These calculated values have been blurred a little, so none is exact

α-aluminum(III) oxide, Hf substituting for Al next to Cl substituting for O by approximate HSE06 -> binding energy of the complex ((Cl$_\text{O}$–Hf$_\text{Al}$)$^{+2}$ from Cl$_\text{O}^{+1}$ + Hf$_\text{Al}^{+1}$, isolated defects minus complex) -0.47 eV
beta-trisilicon tetranitride (No. 176), Ti substituting for Si next to Ge substituting for Si by approximate HSE06 -> binding energy of the complex (neutral defects, isolated defects minus complex) -0.18 eV
zinc-blende carborundum, C vacancy defect next to B substituting for C by approximate HSE06 -> binding energy of the complex ((B$_\text{C}$–v$_\text{C}$)$^{0}$ from B$_\text{C}^{-1}$ + v$_\text{C}^{+1}$, isolated defects minus complex) 1.19 eV
rhombohedral lanthanum aluminium oxide, Mg substituting for Al next to Hf substituting for Al by approximate HSE06 -> trap level E$_t$ − E$_v$ (+1/+2) 0.36 eV
monoclinic HfO2 (P21/c), C on O's site next to C on O's site by approximate HSE06 (remark: a level of C_O–C_O may be missing) -> trap level E$_t$ − E$_v$ (-4/-2) 4.79 eV
ordered Hf$_{0.5}$Zr$_{0.5}$O$_2$ (No. 7), Ga substituting for Hf next to F substituting for O, an ordered alloy by approximate HSE06 (remark: the host may rearrange around F_O–Ga_Hf(-2)) -> binding energy of the complex ((F$_\text{O}$–Ga$_\text{Hf}$)$^{-2}$ from F$_\text{O}^{-1}$ + Ga$_\text{Hf}^{-1}$, isolated defects minus complex) 1.06 eV
BeO (P63mc), Ca migration by the interstitial mechanism, wurtzite, charge +2 by approximate HSE06 (remark: r2SCAN's barrier changed by +0.30 eV from the smaller supercell to the larger, so it may not be converged in the cell's size) -> migration energy in the (0 0 1) plane 1.8 eV
zinc-blende Si$_{0.5}$Ge$_{0.5}$, P substituting for Si next to Ga substituting for Si, an ordered alloy by approximate HSE06 (remark: Ga_Si–P_Si(0) can rearrange into a lower defect; P_Si(+1) can rearrange into a lower defect) -> binding energy of the complex (Fermi level at the valence band maximum, isolated defects minus complex) 0.79 eV
monoclinic ZrO2 (P21/c), Ga on Zr's site next to Y on Zr's site by approximate HSE06 -> binding energy of the complex ((Ga$_\text{Zr}$–Y$_\text{Zr}$)$^{-2}$ from Ga$_\text{Zr}^{-1}$ + Y$_\text{Zr}^{-1}$, isolated defects minus complex) -0.18 eV
AlN (aluminium nitride), O substituting for N next to Mg substituting for Al by approximate HSE06 -> binding energy of the complex ((Mg$_\text{Al}$–O$_\text{N}$)$^{0}$ from Mg$_\text{Al}^{-1}$ + O$_\text{N}^{+1}$, isolated defects minus complex) 1.25 eV
hexagonal lanthanum sesquioxide (No. 164), La vacancy defect next to F substituting for O by approximate HSE06 (remark: F_O–v_La can rearrange into a lower defect) -> binding energy of the complex ((F$_\text{O}$–v$_\text{La}$)$^{-4}$ from F$_\text{O}^{-1}$ + v$_\text{La}^{-3}$, isolated defects minus complex) 0.79 eV
cubic diamond (carbon), native C interstitial next to an Al substitutional by approximate HSE06 (remark: Al_C–C_i(+3) has rearranged away from the named sites; Al_C–C_i(+3) may not be converged; Al_C–C_i(+2) has rearranged away from the named sites) -> trap level E$_t$ − E$_v$ (+2/+3) 0.72 eV
rutile titanium(IV) oxide (No. 136), diffusion of the Hf$_\text{Ti}$-v$_\text{Ti}$ complex, net charge -4 by approximate HSE06 -> migration energy along [0 0 1] 2.56 eV
zinc-blende boron monoarsenide (No. 216), diffusion of the Si$_\text{B}$-v$_\text{B}$ complex, doubly negative by approximate r2SCAN -> 3D migration energy barrier E$_m$ 3.55 eV
ZnTe (F-43m), P migration by the interstitial mechanism, zinc-blende, charge +1 by approximate r2SCAN -> 3D migration energy barrier E$_m$ 0.89 eV
quartz (silicon(IV) oxide) (No. 154), N substituting for O next to Ge substituting for Si by approximate HSE06 -> donor ionization energy (0/+1) 7.04 eV
zircon-type hafnium(IV) silicate (No. 141), C$_\text{i}$ migration, doubly negative by approximate r2SCAN -> migration energy along [1 0 0] 1.8 eV
wurtzite GaN (P63mc), interstitial N next to interstitial N by approximate HSE06 (remark: at or just beyond a band edge in HSE06) -> acceptor ionization energy (-1/0) 3.53 eV
fluorite-type calcium difluoride (No. 225), H$_\text{i}$ migration, singly positive by approximate HSE06 -> 3D migration energy barrier E$_m$ 0.04 eV
GaSb (gallium(III) antimonide), Sb vacancy defect by approximate HSE06 (remark: v_Sb can rearrange into a lower defect; at or just beyond a band edge in HSE06) -> trap level E$_t$ − E$_v$ (+1/+3) -0.09 eV
ZrSiO4 (I41/amd), Sn migration by the interstitial mechanism, zircon-type, charge +4 by approximate HSE06 (remark: In r2SCAN a form with the displaced host atom further from the guest, or the host further rearranged, lies up to 0.6 eV below the lowest compact form) -> migration energy along [0 0 1] 0.35 eV
Si (elemental silicon), Pt substitutional next to a Bi substitutional by approximate HSE06 (remark: Bi_Si–Pt_Si(-1) has rearranged away from the named sites; Bi_Si–Pt_Si(-2) has rearranged away from the named sites; at or just beyond a band edge in HSE06) -> trap level E$_t$ − E$_v$ (-2/-1) 0.88 eV
GaP (gallium monophosphide), interstitial H next to O substituting for P by approximate HSE06 -> trap level E$_t$ − E$_v$ (0/+2) 0.76 eV
tetragonal SrTiO3 (I4/mcm), Al on Ti's site next to interstitial H by approximate HSE06 (remark: sensitive to the host's soft mode; the perfect host can distort, which the reference lacks) -> binding energy of the complex ((Al$_\text{Ti}$–H$_\text{i}$)$^{+1}$ from Al$_\text{Ti}^{0}$ + H$_\text{i}^{+1}$, isolated defects minus complex) 0 eV